Compound; Symmetry; Functional; SOC-induced conduction-band spin splitting [meV]
Ca3Ga2As4; C2/c, #15; ML-r2SCAN + SOC; 0.0